Neural-network predictions for real and hypothetical materials

When LiSbTe$_{2}$ in No. 166 is calculated with ML-DFT (r2SCAN), the shear modulus is 20.2 GPa. We ran ML-r2SCAN with hybrid band edges on Nd$_{0.8}$Si$_{0.2}$O$_{1.37}$N$_{0.15}$ on top of GaN (remark: a learned potential made the glass; this method failed a lab check; 4f levels left out) and found that its conduction band offset (barrier for electrons) is 1.73 eV. We ran ML-DFT (r2SCAN) on PdPtSi$_{2}$ in No. 26 and found that its predicted energy band gap is 0.00 eV. When melt-quenched amorphous As$_{0.33}$Sb$_{0.15}$Te$_{0.52}$ is calculated with ML-r2SCAN+rVV10 (remark: a learned potential made the glass), the mass per unit volume is 5.55 g/cm^3. When O$_{5}$Sn$_{3}$Te in No. 2 is calculated with ML-DFT (r2SCAN), the bulk elastic modulus is 63 GPa. When NbSbTi in No. 139 is calculated with ML-DFT (r2SCAN), the predicted energy band gap is 0.00 eV. We ran ML-r2SCAN+rVV10 on bilayer GeP2S6 (remark: this method failed a lab check) and found that its work of separation W$_{sep}$ is 0.259 J/m2. We ran ML-DFT (PBEsol) on a (131)-oriented BiNiRhSr$_{5}$ surface in No. 69 and found that its surface energy is 0.52 J/m2.